All results below come from a machine-learned surrogate that estimates what the named method would give; none is a calculation or measurement. Some random noise has been added.

ML-predicted HSE06 predicts the E_b (positive if bound) for neutral pair from neutral constituents for Cu on Si's site next to interstitial Hf in diamond cubic Si (Fd-3m) to be 2.6 eV.
[ML-predicted HSE06] The pairing energy (energy cost of separating the pair) for neutral defects for interstitial O next to interstitial vanadium in zinc-blende SiGe (F-43m, an ordered alloy) is 0.8 eV.
At the ML-predicted HSE06 level, the binding energy Eb (positive = bound) for neutral pair from neutral constituents for silicon-site gallium complexed with silicon-site sodium (Ga_Si–Na_Si) in zincblende SiGe (F-43m, no. 216, long-range-ordered alloy) is 0.60 eV.
We report the ML-predicted HSE06 pair binding energy (neutral defects, energy cost of separating the pair) for Hf on Si's site next to interstitial Na in zinc-blende SiGe (F-43m, an ordered alloy) as 1.1 eV.
For a system consisting of Zr on Ge's site next to interstitial Zr in diamond-cubic Ge (Fd-3m), the ML-predicted HSE06 complex binding energy (neutral pair from neutral constituents, isolated defects minus complex) is 1.8 eV.
Turning to the Sb4V cluster in diamond-cubic Ge (Fd-3m, No. 227) with the Hf_i defect attached, the ML-predicted HSE06 capture energy (drop in energy on adding one neutral interstitial to the neutral cluster) amounts to 1.50 eV.
Going by ML-predicted HSE06, the binding energy for neutral pair from neutral constituents (positive if bound) for a defect pair of an interstitial iron atom and a zinc substitutional in diamond-cubic germanium (Fd-3m) should be 1.4 eV.
